Surrogate-model predictions

polar orthorhombic HfO2, C_O substitutional defect and an interstitial Cr atom on neighbouring sites
functional: ML-estimated HSE06
pair binding energy (C_O(0) + Cr_i(+1) → C_O–Cr_i(+1)): 2.22 eV